Source of all values: a machine-learned model estimating the named method's output, not calculations or measurements. Some random noise has been added.

Estimated trap binding energy (last interstitial only, all species neutral, positive if trapped) for the complex formed when an interstitial O atom joins a vacancy whose nearest neighbours include one Ge in diamond cubic Si (Fd-3m) (ML-estimated hybrid DFT (HSE06)): 2.7 eV.
With the ML-estimated hybrid DFT (HSE06) functional, the cluster binding energy (isolated neutral vacancy and dopants minus the neutral cluster) for a vacancy decorated with one Al and one Sb on adjacent substitutional sites in diamond cubic Si (Fd-3m, No. 227) works out to about 3.2 eV.
Using ML-estimated hybrid DFT (HSE06), we find that the pairing energy (isolated defects minus complex) for neutral pair from neutral constituents for Cl on Ge's site next to interstitial Li in diamond-cubic Ge (Fd-3m) is 1.27 eV.
For a Sr–Zn defect pair (Sr(Si)–Zn(Si)) in zinc-blende Si0.5Ge0.5 (ordered alloy phase), ML-estimated hybrid DFT (HSE06) gives the E_bind for neutral pair from neutral constituents (> 0 is attractive) as 1.20 eV.
For W on Ge's site next to interstitial Zn in zinc-blende SiGe (F-43m, an ordered alloy), we find the ML-estimated hybrid DFT (HSE06) Eb for neutral defects (positive = bound) to be about 2.0 eV.
Question: For a pair made of vanadium replacing Ge and Be replacing Si in zinc blende SiGe (F-43m, ordered alloy), what is the binding energy (positive if they attract) (between neutral defects) in ML-estimated hybrid DFT (HSE06)? Answer: 1.3 eV.
For a system consisting of Bi on Ge's site next to interstitial Zr in diamond-cubic Ge (Fd-3m), the ML-estimated hybrid DFT (HSE06) pair binding energy (neutral pair from neutral constituents, > 0 is attractive) is 0.55 eV.
If you need the complex binding energy for neutral defects (positive if bound) for Na on Ge's site next to Pd on Ge's site in diamond-cubic Ge (Fd-3m), ML-estimated hybrid DFT (HSE06) gives 1.7 eV.
If ML-estimated hybrid DFT (HSE06) is used for a single Pd interstitial attached to a vacancy decorated with four Se on adjacent substitutional sites in elemental silicon-I, the resulting interstitial detachment energy (cost of moving the added interstitial far from the cluster, all species neutral) is 0.5 eV.
Going by ML-estimated hybrid DFT (HSE06), the trap binding energy (last interstitial only, all species neutral, positive if trapped) for the complex formed when W at an interstitial site joins the vacancy-dopant cluster Al2V in α-germanium should be about 2.9 eV.
We consider the Nb–Li complex (Nb<sub>Ge</sub>–Li<sub>i</sub>) in zinc-blende SiGe (alloy in an ordered configuration), for which the ML-estimated hybrid DFT (HSE06) binding energy (neutral defects, positive if bound) is 0.7 eV.
As for the (Mn_i + Ag_Si) complex in zinc-blende Si0.5Ge0.5 (atomically ordered alloy), the pairing energy for neutral pair from neutral constituents (> 0 is attractive) with ML-estimated hybrid DFT (HSE06) comes out at 1.33 eV.
Entry for a bromine substitutional complexed with a silicon substitutional in germanium: ML-estimated hybrid DFT (HSE06) binding energy (energy released on pairing) for neutral pair from neutral constituents = 0.7 eV.
Applied to a chlorine–zirconium defect pair (Cl_Si–Zr_Si) in Si (elemental silicon), ML-estimated hybrid DFT (HSE06) gives the pair binding energy (positive if bound) for neutral pair from neutral constituents as 2.7 eV.
